About these data: all values are estimated by a machine-learned model of the named method and are neither calculated nor measured. Some random noise has been added.

Property: binding energy for neutral defects (energy released on pairing); system: indium substituting for cerium paired with ruthenium in an interstitial position in ceria (CeO2) (#225); ML-hybrid DFT (HSE06) value: about 1.6 eV.
Checked the ML-hybrid DFT (HSE06) pair binding strength (energy by which the neutral pair lies below its separate neutral constituents) for a pair of adjacent defects in monolayer WSe<sub>2</sub> comprising one O atom adsorbed on the sheet and As occupying one Se site and got 0.8 eV.
At the ML-r2SCAN+rVV10 level, the relaxed adhesion energy (work per area to split the interface, minimized over which surface keeps the impurity) for TeO<sub>2</sub>(101) coated with Ag(111), with an amount of C equivalent to 0.25 ML at the boundary (remark: this method failed a lab check: a work of adhesion's change between two substrates) is about 0.59 J/m2.
Using ML-hybrid DFT (HSE06), we find that the association energy (positive = bound) for neutral pair from neutral constituents for the Re-Ca pair (ReSi–CaGe) in zinc-blende Si₀.₅Ge₀.₅ (ordered arrangement of the alloy atoms) is 2.04 eV.
For Rh<sub>2</sub>Sb on Si(110) with the Ti_i defect at the interface (remark: an idealized interface), the interfacial segregation energy (energy at the preferred interface site, taking the semiconductor interior as zero) at the ML-DFT (r2SCAN) level of theory is -2.81 eV.
Within the ML-hybrid DFT (HSE06) approximation, the binding energy (positive if they attract) (between neutral defects) for the Al-Cl pair (Al_{i}–Cl_{i}) in Ge takes the value 0.18 eV.
Result for the Zr<sub>2</sub>Ag (relaxed from COD 1509570)/Si(001) interface with the Nb_i defect (remark: an idealized interface), ML-DFT (r2SCAN) level, segregation energy (minimum dopant energy over interface sites minus its energy within the semiconductor): -2.2 eV.
Turning to a substitutional Ge atom sitting between the ScIr (relaxed from COD 1537629) film and the Si(111) surface (remark: an idealized interface), the ML-DFT (r2SCAN) segregation energy (final minus initial energy as the dopant leaves the semiconductor interior for the best interface site) amounts to 0.0 eV.
Note that the ML-hybrid DFT (HSE06) pair binding energy for neutral pair from neutral constituents (positive = bound) for a pair made of Te-site H and O in an interstitial position in ZnTe is 3.2 eV.
According to ML-DFT (r2SCAN), the relaxed work of separation (impurity left on the energetically preferred surface) for Ni(111) in contact with rock salt-type TaN(001) across an interface containing 13.5 atoms of Cl per square nanometre (remark: not checked against measurements) equals 1.7 J/m2.
Within the ML-hybrid DFT (HSE06) approximation, the binding energy (positive if they attract) (between neutral defects) for the Au_{Ge}-Y_{Ge} associate in zincblende Si0.5Ge0.5 (an ordered alloy) takes the value 1.3 eV.
